Machine-learning estimates, not calculations

Compound & Method & Remark & Work of separation [J/m²] \\
\hline
MgCu2(100) [Fd-3m] on YZn(100) [Pm-3m] & estimated r2SCAN+rVV10 & - & 2.9 \\
Ca(111) on CoSi(001) (FeSi structure) & estimated r2SCAN+rVV10 & this method has passed no lab check, and failed one on pairs that react & 2.6 \\
MnAl(001) [P4/mmm] on TaC(100) [Fm-3m] & estimated r2SCAN+rVV10 & - & 3.1 \\
TiSe(10-10) [P63/mmc] on CuInSe2(110) [I-42d] & estimated r2SCAN+rVV10 & this method failed a lab check: work of separation & 0.8 \\
Cu2SnTe3(010) [Imm2] on SnO2(101) [P42/mnm] & estimated r2SCAN+rVV10 & this method failed a lab check: work of separation & 0.6 \\
YPt2(111) [Fd-3m] on LaMg3(111) [Fm-3m] & estimated r2SCAN+rVV10 & - & 3.3 \\
P4/mbm Ta3B2(110) on I4/mcm Hf2Si(101) & estimated r2SCAN+rVV10 & - & 4.7 \\
ZrOS(110) [P213] on BiFeO3(11-20) [R3c] & estimated r2SCAN+rVV10 & - & 1.9 \\
P-6m2 MoP(0001) on P63/mmc Ti(0001) & estimated r2SCAN+rVV10 & - & 5.4 \\
ZrPtGe(100) [Pnma] on SrNbO3(010) [Pnma] & estimated r2SCAN+rVV10 & - & 3 \\
Ni3B(010) [Pnma] on Bi2GeTe4(0001) [R-3m] & estimated r2SCAN+rVV10 & this method failed a lab check: work of separation & 1.8 \\
Pnma Ca3SiO(110) on P-3m1 MgBr2(0001) & estimated r2SCAN+rVV10 & - & 0.3 \\
Ca(001) on top of lithium niobate-structured LiTaO3(11−20) & estimated r2SCAN+rVV10 & this method failed a lab check: a work of adhesion's change between two substrates & 1.6 \\
Ni2B(101) [I4/mcm] on SrZn2P2(10-11) [P-3m1] & estimated r2SCAN+rVV10 & this method failed a lab check: work of separation & 2.2 \\
AlInAs2(100) [P-4m2] [zincblende (110)] on LiZnN(110) [F-43m] & estimated r2SCAN+rVV10 & - & 1.1 \\
P6/mmm LaGa2(10-11) on Fm-3m PbTe(111) & estimated r2SCAN+rVV10 & this method failed a lab check: work of separation & 0.9 \\
Bi(0001) [R-3m] on YPt2(111) [Fd-3m] & estimated r2SCAN+rVV10 & - & 1.8 \\
Ta3AlC2(0001) [P63/mmc] on InF3(0001) [R-3c] & estimated r2SCAN+rVV10 & this method failed a lab check: work of separation & 2.6 \\
IrGe4(10-11) [P3121] on PtCoO2(11-20) [R-3m] & estimated r2SCAN+rVV10 & - & 2.4 \\
TiSi2(010) [Cmcm] on Rb2PtC2(10-10) [P-3m1] & estimated r2SCAN+rVV10 & this method failed a lab check: work of separation & 0.5 \\
Pm-3m YZn(110) on C2/m AlNbO4(001) & estimated r2SCAN+rVV10 & this method failed a lab check: work of separation & 1.3 \\
In(101) on top of YB-terminated aluminium diboride-structured YB2(11−21) & estimated r2SCAN+rVV10 & this method has passed no lab check, and failed one on pairs that react & 1.5 \\
Fm-3m Al(110) on P4/mbm Ta3B2(100) & estimated r2SCAN+rVV10 & - & 4.1 \\
Cs2S3(010) [Cmc21] on LiCl(100) [Fm-3m] & estimated r2SCAN+rVV10 & - & 0.2 \\
Al(111) on top of BN(110) (zinc blende type) & estimated r2SCAN+rVV10 & this method failed its lab check & 1.1 \\
Cr(110) on top of N-terminated antiperovskite-structured Ti3AlN(111) & estimated r2SCAN+rVV10 & this method has passed no lab check, and failed one on pairs that react & 4.1 \\
BaTiF6(10-10) [R-3m] on MgS(100) [Fm-3m] & estimated r2SCAN+rVV10 & - & 0.5 \\
V2GaC(0001) [P63/mmc] on WC(10-10) [P-6m2] & estimated r2SCAN+rVV10 & - & 6.3 \\
P4/mmm CoPt(001) on I-42d CuAlTe2(103) & estimated r2SCAN+rVV10 & this method failed a lab check: work of separation & 2.5 \\
AuSn(10-11) [P63/mmc] on Nb2B3(010) [Cmcm] & estimated r2SCAN+rVV10 & - & 3 \\
Rh(111) on WO2(111) (tugarinovite structure) & estimated r2SCAN+rVV10 & this method has passed no lab check, and failed one on pairs that react & 2.5 \\
LaMg2(110) [Fd-3m] on RbCaF3(110) [Pm-3m] & estimated r2SCAN+rVV10 & this method failed a lab check: work of separation & 1 \\